Surrogate-model predictions

With ML-predicted HSE06, we obtain for a nearest-neighbor pair of a Fe atom at an interstitial site and Mg replacing a Ga atom in wurtzite GaN in P63mc (remark: shallow levels aren't counted) a transition level for +2/+1 relative to the VBM of 0.76 eV.
With ML-HSE06, we obtain for Ga on the Si site next to substitutional Sn on the Si sublattice in α-quartz SiO2 (remark: shallow levels aren't counted) a +1/0 ionization level above the VBM of 0.16 eV.
With ML-HSE06, we obtain for Li on Al's site next to Zn on Al's site in α-Al2O3 (remark: shallow levels aren't counted) a ε(-2/-3) above the valence band maximum of 2.34 eV.
With ML-estimated HSE06, we obtain for yttrium on the hafnium site beside rhenium substituting for hafnium in HfO2 in Pca21 (remark: shallow levels aren't counted) a ε(-5/-6) referenced to the valence band edge of 5.75 eV.
With surrogate HSE06, we obtain for substitutional Cl on the Si site paired with an interstitial Ni atom at nearest-neighbour distance in 4H-SiC (remark: shallow levels aren't counted) a transition level above valence band (+3/+2) of 0.55 eV.